Crystal & Method & Remark & Work of separation [J/m²] \\
\hline
Pd(111) on B-ended HfB2(0001) (aluminium diboride structure) & ML-r²SCAN+rVV10 & this method failed a lab check & 4.6 \\
Ga(010) on SrF2(111) (fluorite structure) & ML-r²SCAN+rVV10 & this method failed a lab check & 0.3 \\